## Y4Al3In6Pt16 (P4/mmm)
ML-DFT (r2SCAN) results
volume-normalised absorption cross-section of a small spherical particle in water over 400–700 nm: 17.2 μm²/μm³

## cubic Ni4PdAl12 (Im-3m)
ML-DFT (r2SCAN) results
volume-normalised absorption cross-section of a small spherical particle in water over 400–700 nm: 11.7 μm²/μm³

## hexagonal SrMgCu2 (P63/mmc)
ML-DFT (r2SCAN) results
volume-normalised absorption cross-section of a small spherical particle in water over 400–700 nm: 38.8 μm²/μm³

## La2Co3P4 (Cm)
ML-DFT (r2SCAN) results
volume-normalised absorption cross-section of a small spherical particle in water over 400–700 nm: 17.2 μm²/μm³

## hexagonal ordered BaAgSb0.5P0.5 (P-6m2)
ML-r2SCAN+rVV10 results
volume-normalised absorption cross-section of a small spherical particle in water over 400–700 nm: 11.8 μm²/μm³

## rhombohedral SrPdGeRh (R3m)
ML-DFT (r2SCAN) results
volume-normalised absorption cross-section of a small spherical particle in water over 400–700 nm: 23.9 μm²/μm³

## monoclinic Mn3Ga14Ni7 (Cm)
ML-DFT (r2SCAN) results
volume-normalised absorption cross-section of a small spherical particle in water over 400–700 nm: 13.0 μm²/μm³

## triclinic MgAl4Fe3Ag2Pt5 (P-1)
ML-DFT (r2SCAN) results
volume-normalised absorption cross-section of a small spherical particle in water over 400–700 nm: 18.4 μm²/μm³

## monoclinic Y4InSeS2 (P2/m)
ML-DFT (r2SCAN) results
volume-normalised absorption cross-section of a small spherical particle in water over 400–700 nm: 26.9 μm²/μm³

## hexagonal MgCu5 (P-62m)
ML-DFT (r2SCAN) results
volume-normalised absorption cross-section of a small spherical particle in water over 400–700 nm: 24.1 μm²/μm³

## Mn3IrCu4 (R-3m)
ML-DFT (r2SCAN) results
volume-normalised absorption cross-section of a small spherical particle in water over 400–700 nm: 13.5 μm²/μm³

## La2Mg9Zn6Ga10Au3 (P222)
ML-DFT (r2SCAN) results
volume-normalised absorption cross-section of a small spherical particle in water over 400–700 nm: 10.6 μm²/μm³

## orthorhombic Ba3AlGe2 (Pnma)
ML-DFT (r2SCAN) results
volume-normalised absorption cross-section of a small spherical particle in water over 400–700 nm: 14.2 μm²/μm³

## Zr2HgSn4 (I4/mmm)
ML-DFT (r2SCAN) results
volume-normalised absorption cross-section of a small spherical particle in water over 400–700 nm: 11.8 μm²/μm³

## cubic TiCoIrIn (F-43m)
ML-DFT (r2SCAN) results
volume-normalised absorption cross-section of a small spherical particle in water over 400–700 nm: 7.82 μm²/μm³

## Y3TiCu17As3Pd4 (Pc)
ML-DFT (r2SCAN) results
volume-normalised absorption cross-section of a small spherical particle in water over 400–700 nm: 16.6 μm²/μm³

## tetragonal LaPd2Si (I4/mmm)
ML-DFT (r2SCAN) results
volume-normalised absorption cross-section of a small spherical particle in water over 400–700 nm: 17.4 μm²/μm³

## monoclinic CuS2Se2 (C2/c)
ML-r2SCAN+rVV10 results
volume-normalised absorption cross-section of a small spherical particle in water over 400–700 nm: 14.2 μm²/μm³

## cubic Ba4Bi3CuO12 (Im-3m)
ML-DFT (r2SCAN) results
volume-normalised absorption cross-section of a small spherical particle in water over 400–700 nm: 14.7 μm²/μm³

## tetragonal Cu4Au3Ge (P4/mmm)
ML-DFT (r2SCAN) results
volume-normalised absorption cross-section of a small spherical particle in water over 400–700 nm: 21.7 μm²/μm³

## tetragonal Ti2VCu (P4/mmm)
ML-DFT (r2SCAN) results
volume-normalised absorption cross-section of a small spherical particle in water over 400–700 nm: 13.0 μm²/μm³

## tetragonal Sc3Ni2Au (P4/mmm)
ML-DFT (r2SCAN) results
volume-normalised absorption cross-section of a small spherical particle in water over 400–700 nm: 22.1 μm²/μm³

## rhombohedral Sr4IrO6 (R-3c)
ML-DFT (r2SCAN) results
volume-normalised absorption cross-section of a small spherical particle in water over 400–700 nm: 2.55 μm²/μm³

## rhombohedral Tb8GeAu3S3 (R-3m)
ML-r2SCAN+rVV10 results
volume-normalised absorption cross-section of a small spherical particle in water over 400–700 nm: 23.5 μm²/μm³